Predictions of a model fitted to DFT for materials that may not exist (not first-principles results)

At the ML-r2SCAN+rVV10 level, SiC$_{0.587}$ glass (2.430 g/cm3) (remark: a learned potential made the glass) shows a Young modulus of 171 GPa.
According to ML-r2SCAN+rVV10, amorphous Ta51Ge30Al19 oxide (remark: a learned potential made the glass) has a Young modulus of 82 GPa.
According to ML-r2SCAN+rVV10, Mg-W-O glass (cation ratio Mg:W = 90:10) (remark: a learned potential made the glass) has a Young modulus of 118 GPa.
At the ML-r2SCAN+rVV10 level, Mg$_{51.2}$O$_{43.9}$N$_{4.9}$ glass (remark: a learned potential made the glass) shows a Young modulus of 120 GPa.
According to ML-r2SCAN+rVV10, yttrium titanium oxide glass (Y$_{0.59}$Ti$_{0.41}$O$_{1.705}$) (remark: a learned potential made the glass) has a Young modulus of 118 GPa.
At the ML-r2SCAN+rVV10 level, amorphous Hf66Y26Ta8 oxide (remark: a learned potential made the glass) shows a Young modulus of 137 GPa.
At the ML-r2SCAN+rVV10 level, amorphous Nb42Ti36Mg22 oxide (remark: a learned potential made the glass) shows a Young modulus of 99 GPa.
At the ML-r2SCAN+rVV10 level, Si$_{35}$Al$_{5}$La$_{1.7}$O$_{15.2}$N$_{43.2}$ glass (remark: a learned potential made the glass) shows a Young modulus of 203 GPa.
At the ML-r2SCAN+rVV10 level, zinc silicon tungsten oxide glass (Zn$_{0.44}$Si$_{0.39}$W$_{0.17}$O$_{1.73}$) (remark: a learned potential made the glass) shows a Young modulus of 60 GPa.
According to ML-DFT (r2SCAN), Fe-B-Co glass (36 at.% B and 24 at.% Co, balance Fe) (remark: a learned potential made the glass; the modulus is about 15% above a fully relaxed glass's) has a Young modulus of 216 GPa.
At the ML-DFT (r2SCAN) level, Co-P-Nb glass (27 at.% P and 11 at.% Nb, balance Co) (remark: a learned potential made the glass; the modulus is about 15% above a fully relaxed glass's) shows a Young modulus of 179 GPa.
At the ML-r2SCAN+rVV10 level, Si$_{33.8}$Ca$_{4.2}$O$_{42.1}$N$_{19.8}$ glass (remark: a learned potential made the glass) shows a Young modulus of 112 GPa.
At the ML-r2SCAN+rVV10 level, amorphous Mg41Hf38Si16Cu5 oxynitride with 50% N (remark: a learned potential made the glass) shows a Young modulus of 146 GPa.
According to ML-r2SCAN+rVV10, Hf$_{22.9}$Si$_{12.3}$O$_{53.8}$N$_{11}$ glass (remark: a learned potential made the glass) has a Young modulus of 130 GPa.
At the ML-r2SCAN+rVV10 level, amorphous Si70Ni30 oxynitride with 49% N (remark: a learned potential made the glass) shows a Young modulus of 142 GPa.
According to ML-DFT (r2SCAN), Mn-B-Mo-P glass (11 at.% B, 5 at.% Mo and 5 at.% P, balance Mn) (remark: a learned potential made the glass; the modulus is about 15% above a fully relaxed glass's) has a Young modulus of 118 GPa.
According to ML-r2SCAN+rVV10, N-C-Ga glass (31 at.% C and 26 at.% Ga, balance N, 2.783 g/cm3) (remark: a learned potential made the glass) has a Young modulus of 237 GPa.
At the ML-r2SCAN+rVV10 level, amorphous Zr60P40 oxide (remark: a learned potential made the glass) shows a Young modulus of 87 GPa.
At the ML-r2SCAN+rVV10 level, zirconium gallium indium oxide glass (Zr$_{0.57}$Ga$_{0.38}$In$_{0.05}$O$_{1.785}$) (remark: a learned potential made the glass) shows a Young modulus of 128 GPa.
According to ML-r2SCAN+rVV10, amorphous Zn41Si30Ga16Al13 oxide (remark: a learned potential made the glass) has a Young modulus of 87 GPa.
At the ML-r2SCAN+rVV10 level, S-Te-Y glass (36 at.% Te and 18 at.% Y, balance S) (remark: a learned potential made the glass) shows a Young modulus of 27.5 GPa.
According to ML-r2SCAN+rVV10, Zr$_{35.1}$O$_{54.5}$N$_{10.4}$ glass (remark: a learned potential made the glass) has a Young modulus of 145 GPa.
At the ML-r2SCAN+rVV10 level, aluminum indium zinc oxide glass (Al$_{0.37}$In$_{0.35}$Zn$_{0.28}$O$_{1.36}$) (remark: a learned potential made the glass) shows a Young modulus of 111 GPa.
According to ML-r2SCAN+rVV10, Se-Zr-S-Cu glass (26 at.% Zr, 15 at.% S and 6 at.% Cu, balance Se) (remark: a learned potential made the glass) has a Young modulus of 38.5 GPa.
At the ML-r2SCAN+rVV10 level, amorphous Si80Ca20 oxynitride with 30% N (remark: a learned potential made the glass) shows a Young modulus of 104 GPa.
According to ML-r2SCAN+rVV10, amorphous Si35Sb10P55 (remark: a learned potential made the glass) has a Young modulus of 51.3 GPa.
At the ML-DFT (r2SCAN) level, amorphous Zr55Co23B22 (remark: a learned potential made the glass; the modulus is about 15% above a fully relaxed glass's) shows a Young modulus of 105 GPa.
According to ML-r2SCAN+rVV10, strontium titanium oxide glass (Sr$_{0.58}$Ti$_{0.42}$O$_{1.42}$) (remark: a learned potential made the glass) has a Young modulus of 67 GPa.
According to ML-r2SCAN+rVV10, tin zinc gallium oxide glass (Sn$_{0.64}$Zn$_{0.21}$Ga$_{0.15}$O$_{1.715}$) (remark: a learned potential made the glass) has a Young modulus of 124 GPa.
According to ML-DFT (r2SCAN), W-Zr glass (32 at.% Zr, balance W) (remark: a learned potential made the glass; the modulus is about 15% above a fully relaxed glass's) has a Young modulus of 140 GPa.
According to ML-r2SCAN+rVV10, amorphous In30Se40Te30 (remark: a learned potential made the glass) has a Young modulus of 26.8 GPa.
At the ML-r2SCAN+rVV10 level, Si$_{18.1}$B$_{15.3}$Al$_{6.9}$O$_{40}$N$_{19.7}$ glass (remark: a learned potential made the glass) shows a Young modulus of 100 GPa.